| formula | symmetry | system | method | remark | result |
|---|---|---|---|---|---|
| intermetallic NbCoZn$_{2}$ | F$\bar{4}$3m | - | ML-r²SCAN | - | saturation magnetisation μ_0M_s 0.00 T |
| Ca$_{2}$SrPo$_{3}$ | Immm | - | ML-r²SCAN+rVV10 | - | hole DOS mass m$_{dh}$ 0.7 mₑ |
| ZnIrGaSeS3 | P1 | - | ML-r²SCAN | - | maximum clamped-film piezoelectric constant e$_{31}$,f 0.19 C m⁻² |
| Ga$_{4}$Zn$_{4}$GeSe$_{9}$S$_{3}$(10$\bar{1}$) surface | C2/c | from the bulk band edges | ML-HSE06 | - | EA 4.4 eV |
| intermetallic SrMo$_{2}$Mg$_{2}$ | I4/mmm | - | ML-r²SCAN | - | C$_{33}$ 91 GPa |
| Cu$_{4}$La$_{5}$P$_{4}$O$_{4}$F$_{2}$ | I4/mmm | - | ML-r²SCAN | - | C$_{66}$ 59 GPa |
| BiZnAlBa$_{2}$O$_{3}$F$_{6}$ | P$\bar{6}$ | - | ML-r²SCAN shifted to the HSE06 gap | - | E$_{onset}$ (direct absorption, α = 10/μm) 5.8 eV |
| calcium magnesium plutonium nitride Ca$_{3}$MgPu$_{2}$N$_{6}$ | C2/m | - | ML-r²SCAN | - | energy distance to the next-lowest conduction band with the same spin orientation 0.0 eV |
| Sr$_{2}$Si$_{4}$Ir$_{3}$Pd$_{3}$ | I4/mmm | - | ML-r²SCAN | - | modulus of elasticity in tension 169 GPa |
| P4/nmm WO3(001) on Fm-3m ThO2(110), fit 4 | - | - | ML-r²SCAN+rVV10 | - | shortest distance across the interface 2.6 Å |
| NiMn4Au5 | P4/mmm | - | ML-r²SCAN | - | unscreened free-carrier plasma energy ħω_p 5.4 eV |
| ZnO(000$\bar{1}$)/WSi$_{2}$ interface | - | - | ML-r²SCAN with HSE06 band edges | this method failed a lab check | p-type SBH 2.4 eV |
| PuY2Sr3N6 | C2/m | - | ML-r²SCAN | - | Pugh's ratio B/G 1.6 |
| sodium copper tantalum selenide Na$_{2}$CuTaSe$_{4}$ | P$\bar{4}$2m | - | ML-r²SCAN | - | magnetic energy difference ΔE = E$_{other}$ − E$_{FM}$ (lowest-energy other order) -3 meV per magnetic atom |
| intermetallic Rh$_{4}$BiSn$_{3}$ | Pm$\bar{3}$m | - | ML-r²SCAN | - | Fermi-surface rms average of v$_{F}$ 5.6 ×10⁵ m/s |
| Rh$_{2}$Si$_{2}$O$_{7}$(100) surface | P4$_{2}$/mnm | - | ML-r²SCAN | - | E − E$_{VBM}$ of occupied surface states 0.23 eV |
| intermetallic NiCo$_{2}$ | Cmmm | - | ML-r²SCAN | - | vibrational free energy F$_{vib}$ at T = 100 K 37 meV atom⁻¹ |
| scandium titanium oxide ScTi$_{4}$O$_{8}$ | C2/m | - | ML-r²SCAN+U shifted to the HSE06 gap | - | E$_{onset}$ (direct absorption, α = 10/μm) 1.7 eV |
| K$_{5}$LiCe$_{2}$S$_{6}$O$_{24}$ | C2/m | - | ML-r²SCAN+U | - | ΔE to next VB (same spin) 0.10 eV |
| intermetallic HfVPt$_{6}$ | Fm$\bar{3}$m | - | ML-r²SCAN | - | imaginary part of the interband dielectric function at 0.5 eV 43 |
| intermetallic CaAgIn$_{6}$ | P4/mmm | - | ML-r²SCAN | - | volume 26 Å3/atom |
| PbF$_{2}$(110) [Fm$\bar{3}$m]/ZnAl$_{2}$S$_{4}$(110) [Fd$\bar{3}$m] | - | - | ML-r²SCAN+rVV10 | - | interfacial dipole shift -1.5 eV |
| ZnAg$_{2}$GeTe$_{3}$S | C2/m | - | ML-r²SCAN+rVV10 | - | C$_{13}$ 38 GPa |
| Y$_{3}$CS$_{2}$ | C2/m | - | ML-r²SCAN | - | lowest bare plasma energy over all polarisations 3.7 eV |